# A fitted model's guesses for known or invented materials (not first-principles results)

We ran ML-HSE06 + spin-orbit coupling on the ZnSe/In0.625Al0.375As0.375P0.625 interface, (001) orientation, at the in-plane lattice constant of AlAs0.6875P0.3125 and found that its estimated Eg(In0.625Al0.375As0.375P0.625) is 1.80 eV.
We ran ML-HSE06 + spin-orbit coupling on the AlxGa1−xAs (x = 0.75)/Al0.8125Ga0.1875As0.8125P0.1875 interface, (110) orientation, at the in-plane lattice constant of Si0.93Ge0.07 and found that its estimated Eg(Al0.8125Ga0.1875As0.8125P0.1875) is 1.46 eV.
When the GaAs/HgxZn1−xS (x = 0.4375) interface, (110) orientation, at the in-plane lattice constant of GaAs is calculated with ML-HSE06 + spin-orbit coupling, the estimated Eg(Hg0.4375Zn0.5625S) is 1.71 eV.
We ran ML-HSE06 + spin-orbit coupling on the GaSb/In0.875Ga0.125As0.875Sb0.125 interface, (001) orientation, at the in-plane lattice constant of InSb and found that its estimated Eg(In0.875Ga0.125As0.875Sb0.125) is 0.077 eV.